To the reader: each result here is what a machine-learned model estimates the named functional would give, not a calculation or measurement. Some random noise has been added.

For Cl at an interstitial site at the Pt₂Si/SiGe(001) interface (remark: an idealized interface), the ML-estimated r2SCAN energy of segregation (dopant at the optimal interface site minus dopant in the semiconductor) is -2.57 eV.
For Cu_Ge–Co_i in Ge, ML-estimated HSE06 gives the binding energy (positive if they attract) (between neutral defects) as 1.4 eV.
The ML-estimated r²SCAN+rVV10 number for the work of separation (relaxed, with the impurity staying on whichever surface gives the lower energy) of the CoAl(110)-on-TaN(11-20) (ε-TaN structure) interface carrying Mn impurities at 2.6e14 cm⁻² (remark: this method has passed no lab check, and failed one on pairs that react) is about 2.2 J/m2.
Using ML-estimated r2SCAN, we find that the work of separation after relaxation for the Ru(0001)/BaSO₄(100) (baryte structure) stack with O at 0.58 monolayer coverage between the layers (remark: not checked against measurements) is 0.0 J/m2.
The relaxed work of separation (cost per unit area of detaching the film, with the impurity on the more favourable face) that ML-estimated r²SCAN+rVV10 assigns to the Ni(111)/Bi₂O₃(-101) (bismite structure) interface with C at 0.58 monolayer coverage (remark: this method failed a lab check: a work of adhesion's change between two substrates) is 0.6 J/m2.
The value we adopt for the ML-estimated r2SCAN segregation energy (dopant energy at the best interface site minus that inside the semiconductor) of a single P atom replacing Si at an interface site in the Na/Si(110) stack (remark: an idealized interface) is about -1.4 eV.
In the case of As on the Si sublattice at the boundary between Si(001) and a film of a-ScTaO₄ (remark: an idealized interface; a learned potential made the glass), the segregation energy (dopant energy at the best interface site minus that inside the semiconductor) from ML-estimated r2SCAN is -0.3 eV.
Within ML-estimated HSE06, the binding energy (energy cost of separating the pair) for neutral pair from neutral constituents for a defect pair of nitrogen replacing oxygen and interstitial titanium in hafnon (HfSiO4) comes to 5.9 eV.
System: Al substituting for Si at the interface that SiGe(001) forms with a-SrO (remark: an idealized interface; a learned potential made the glass); functional: ML-estimated r2SCAN; segregation energy (energy change on moving the dopant from inside the semiconductor to its most stable interface site): -0.3 eV.
With ML-estimated r²SCAN+rVV10, the relaxed separation work (lower of the values for leaving the impurity on the film or on the substrate) for CoAl(110) in contact with TiSi₂(001) (C54 structure) across an interface containing 3.8 F atoms per square nanometre (remark: this method has passed no lab check, and failed one on pairs that react) is 2.1 J/m2.
ML-estimated r2SCAN | Sn substituting for Si sitting between the Os (hcp) film and the Si(001) surface (remark: an idealized interface) | segregation energy (best interface site versus semiconductor bulk, negative values favour pile-up) | -1.1 eV
For the H interstitial held at the BiV complex in diamond-cubic germanium, the trapping energy (energy released when the neutral cluster binds one more neutral interstitial) expected from ML-estimated HSE06 is about 2.04 eV.
